ML-r2SCAN meta-GGA gives NiScSb3 [Pbam, no. 55] a bulk modulus of 74 GPa.
ML-r2SCAN meta-GGA predicts that Y2CuBi2Te4 [P-3m1] has a bulk modulus of 23 GPa.
ML-r2SCAN+rVV10 predicts that H26Pd3C18Br6N12 [Pmm2] has a bulk modulus of 18 GPa.
ML-r2SCAN meta-GGA gives Sn4Ga2Rh12Fe5Mn [P4/mmm, no. 123] a bulk modulus of 203 GPa.
ML-r2SCAN+rVV10 gives Cs4NaSrInCl10 [P21] a bulk modulus of 19 GPa.
ML-r2SCAN+rVV10 gives Hf4Ca2Zn3O13 [P4/mmm, no. 123] a bulk modulus of 165 GPa.
ML-r2SCAN+rVV10 gives PbAl3TaCs [P4/nmm, no. 129] a bulk modulus of 31 GPa.
ML-r2SCAN meta-GGA predicts that InPtZrSc [P4mm, no. 99] has a bulk modulus of 109 GPa.
ML-r2SCAN+rVV10 gives Cu4PbAgCl7 [F-43m, no. 216] a bulk modulus of 46 GPa.
ML-r2SCAN+rVV10 gives Nb2Te9 [P-1, no. 2] a bulk modulus of 20 GPa.
ML-r2SCAN meta-GGA gives ThPt3 [P-3m1] a bulk modulus of 184 GPa.
ML-r2SCAN meta-GGA gives Au2Y2Si3 [Cmcm, no. 63] a bulk modulus of 114 GPa.
ML-r2SCAN meta-GGA gives Pt2Ni9Co [P4/mmm, no. 123] a bulk modulus of 222 GPa.
ML-r2SCAN meta-GGA predicts that Rh16Ga3Al9Ti4 [P4/mmm, no. 123] has a bulk modulus of 213 GPa.
ML-r2SCAN meta-GGA predicts that Ta2Ag2BaO7 [Imm2, no. 44] has a bulk modulus of 142 GPa.
ML-r2SCAN meta-GGA predicts that NiCuSbSe3 [P212121, no. 19] has a bulk modulus of 50 GPa.